Approximate values from a learned model for possibly hypothetical materials (not simulated directly):

## In0.3125Ga0.6875As0.75Sb0.25/Al0.4375Ga0.5625As0.5Sb0.5 on InP(110)
ML-HSE06 + SOC results
remark: this method failed a lab check
conduction band discontinuity ΔE_c (positive if higher in the second layer): 0.72 eV

## Pnma Ca3AsN(110) on Ia-3 Mg3P2(110)
ML-r2SCAN+rVV10 with HSE06 band edges results
valence band discontinuity ΔE_v (positive if higher in the film): 1.39 eV

## amorphous Te-Se-Si-As (12 at.% Se, 11 at.% Si and 8 at.% As, balance Te)
an ML model of a learned potential results
density ρ: 5.04 g/cm^3

## triclinic K₄BeH₁₄OsRu [P1̄], Be and Os on each other's sites, charge: 0
ML-r2SCAN results
total energy change on exchanging the positions of two nearby atoms: 1.97 eV